{"formula": "Be2SnGeP4", "sg": "P2221, No. 17", "xc": "ML-r2SCAN", "direction-averaged phonon thermal conductivity of the isotopically pure crystal at room temperature from the Boltzmann transport equation with r2SCAN [W/(m·K)]": 39}
{"formula": "Ag2MoSeO7", "sg": "C2/m, No. 12", "case": "for T = 300 K", "xc": "ML-r2SCAN", "monoisotopic lattice thermal conductivity [W/(m·K)]": 0.79}
{"formula": "KLiPaTe3", "sg": "Cmcm, No. 63", "case": "temperature: 300", "xc": "ML-r²SCAN+rVV10", "direction-averaged phonon thermal conductivity of the isotopically pure crystal at room temperature from the Boltzmann transport equation with r2SCAN [W/(m·K)]": 1.52}
{"formula": "Bi3Sc2In3O12", "sg": "Ia-3d, No. 230", "xc": "ML-r2SCAN", "direction-averaged phonon thermal conductivity of the isotopically pure crystal at room temperature from the Boltzmann transport equation with r2SCAN [W/(m·K)]": 1.15}
{"formula": "Rb2PaNp2Se6", "sg": "C2/m, No. 12", "case": "for T = 300 K", "xc": "ML-r²SCAN+rVV10", "monoisotopic lattice thermal conductivity [W/(m·K)]": 1.60}
{"formula": "SrMg3GeN4", "sg": "Pc, No. 7", "case": "for T = 300 K", "xc": "ML-r2SCAN", "monoisotopic lattice thermal conductivity [W/(m·K)]": 5.5}
{"formula": "CaRu2H6", "sg": "Pnma", "case": "temperature: 300", "xc": "ML-r2SCAN", "direction-averaged phonon thermal conductivity of the isotopically pure crystal at room temperature from the Boltzmann transport equation with r2SCAN [W/(m·K)]": 5.0}
{"formula": "lithium bifluoride (LiHF2)", "sg": "Pnnm, No. 58", "case": "for T = 300 K", "xc": "ML-r2SCAN", "monoisotopic lattice thermal conductivity [W/(m·K)]": 4.2}
{"formula": "Cs2MnP4O12", "sg": "P21/c, No. 14", "case": "for T = 300 K", "xc": "ML-r²SCAN+U", "monoisotopic lattice thermal conductivity [W/(m·K)]": 0.74}
{"formula": "Mg4B6O13", "sg": "I-43m", "case": "temperature: 300", "xc": "ML-r2SCAN", "direction-averaged phonon thermal conductivity of the isotopically pure crystal at room temperature from the Boltzmann transport equation with r2SCAN [W/(m·K)]": 29.0}
{"formula": "Al4CON2", "sg": "Pmn21", "case": "at 300 K", "xc": "ML-r2SCAN", "monoisotopic lattice thermal conductivity [W/(m·K)]": 102}
{"formula": "Rb2Li2HgCdS4", "sg": "Pc, No. 7", "case": "temperature: 300", "xc": "ML-r²SCAN+rVV10", "direction-averaged phonon thermal conductivity of the isotopically pure crystal at room temperature from the Boltzmann transport equation with r2SCAN [W/(m·K)]": 0.60}
{"formula": "Ca3Lu4Se9", "sg": "R3, No. 146", "xc": "ML-r2SCAN", "direction-averaged phonon thermal conductivity of the isotopically pure crystal at room temperature from the Boltzmann transport equation with r2SCAN [W/(m·K)]": 1.52}
{"formula": "AlV3O9", "sg": "P3m1, No. 156", "case": "for T = 300 K", "xc": "ML-r2SCAN", "monoisotopic lattice thermal conductivity [W/(m·K)]": 2.26}
{"formula": "Nb5VBiBrO16", "sg": "Cmc21", "case": "at 300 K", "xc": "ML-r²SCAN+rVV10", "monoisotopic lattice thermal conductivity [W/(m·K)]": 1.77}
{"formula": "CuCd2InSe4", "sg": "I-42m, No. 121", "case": "for T = 300 K", "xc": "ML-r2SCAN", "monoisotopic lattice thermal conductivity [W/(m·K)]": 4.7}